Rough figures, taken from calculations and perturbed at random.

When a vacancy of N next to interstitial H in Si2N2O (Cmc21) (remark: v_N–H_i can rearrange into a lower defect) is treated with approximate DFT-HSE06, the metastable transition level below conduction band (+2/+1) is about 4.37 eV.
In the approximate DFT-HSE06 description of F on O's site next to N on O's site in monoclinic ZrO2 (P21/c) (remark: F_O–N_O(+5) may not be converged), the metastable transition level below conduction band (+5/+4) is 3.56 eV.
We consider a tungsten substitutional on indium next to the oxygen self-interstitial in bixbyite In<sub>2</sub>O<sub>3</sub> (No. 206), for which the approximate DFT-HSE06 metastable transition level below conduction band (+3/+2) is about 2.14 eV.
Checked the approximate DFT-HSE06 metastable transition level below conduction band (-1/-2) for In on Hf's site in HfO2 (Pca21) and got -0.3 eV.
With exchange and correlation described by approximate DFT-HSE06, the metastable transition level below conduction band (+3/+2) for an oxygen vacancy next to a hydrogen interstitial defect in A-La<sub>2</sub>O<sub>3</sub> is 1.6 eV.
Density functional theory with approximate DFT-HSE06 puts the metastable transition level below conduction band (+2/+1) for a carbon substitutional on nitrogen next to a gallium vacancy in GaN (remark: C_N–v_Ga(+2) can rearrange into a lower defect; C_N–v_Ga can rearrange into a lower defect) at 1.91 eV.
